Output of a DFT surrogate for materials that may not exist (not calculations)

We ran ML-DFT (r2SCAN) on Co57Fe15Ta15B13 glass (remark: a learned potential made the glass) and found that its ΔE_form is 0.0 eV per atom.